Machine-learning estimates, not calculations

Within ML-DFT-HSE06, interstitial Cr next to interstitial vanadium (V, which isn't a vacancy) in diamond cubic Si (Fd-3m) (remark: shallow levels aren't counted) is found to have a (+/0) level's depth below the conduction band minimum of 0.08 eV. Sb substituting for Al adjacent to Sn substituting for Al in alpha-Al$_2$O$_3$ (R$\bar{3}$c) was studied in estimated DFT-HSE06, where its binding energy of the complex (positive = bound) for (Sb$_\text{Al}$–Sn$_\text{Al}$)[3-] formed from Sb$_\text{Al}$[2-] + Sn$_\text{Al}$[-] equals 0.14 eV. Zn substituting for In adjacent to the O vacancy in c-In$_2$O$_3$ was studied in surrogate DFT-HSE06 (remark: shallow levels aren't counted), where its (2+/+) level relative to the valence band maximum equals 0.22 eV. Re$_\text{i}$ diffusion in 3C-SiC (1- charge state) was studied in ML-DFT-r2SCAN, where its migration barrier equals 2.07 eV. C substituting for N adjacent to a native N interstitial in α-GaN was studied in estimated DFT-HSE06 (remark: shallow levels aren't counted), where its (2+/0) level relative to the valence band maximum equals 1.38 eV. Y on Hf's site next to interstitial Ni in HfO2 (Pca21) was studied in estimated DFT-HSE06 (remark: shallow levels aren't counted), where its (-/2-) level relative to the valence band maximum equals 5.45 eV. Within surrogate DFT-HSE06, Ti on Ga's site next to interstitial Cu in β-Ga2O3 (C2/m) is found to have a binding energy of the complex (positive = bound) for Fermi level at the host's own trapped hole's level of -0.76 eV. Within ML-estimated DFT-HSE06, Na substituting for B adjacent to Ti substituting for B in h-BN (remark: shallow levels aren't counted) is found to have a (-/2-) level's depth below the conduction band minimum of 0.88 eV. Sc substituting for In adjacent to Y substituting for Ga in InGaZnO$_4$ (P2/m) (ordered mixed crystal) was studied in estimated DFT-HSE06, where its binding energy of the complex (positive = bound) for (Sc$_\text{In}$–Y$_\text{Ga}$)[+] formed from Sc$_\text{In}$[0] + Y$_\text{Ga}$[+] equals 0.16 eV. W migration by the interstitial mechanism in TiO2 (P42/mnm) (rutile, charge +2) was studied in ML-predicted DFT-r2SCAN, where its migration barrier equals 1.6 eV. Hf substituting for W adjacent to Te substituting for S in 2H-WS$_2$ (P6$_3$/mmc) was studied in ML-DFT-HSE06, where its binding energy of the complex (positive = bound) for (Hf$_\text{W}$–Te$_\text{S}$)[0] formed from Hf$_\text{W}$[0] + Te$_\text{S}$[0] equals 0.22 eV. Within ML-predicted DFT-r2SCAN, As$_\text{i}$ diffusion in tetragonal SnO (3+ charge state) is found to have a migration barrier of 1.11 eV.